Surrogate-model predictions for possibly hypothetical materials (not simulated directly):

We ran ML-DFT (r2SCAN) on K3MgH5 (I4/mcm) (remark: without LO-TO splitting) and found that its top zone-centre optical mode is 1394 cm^-1.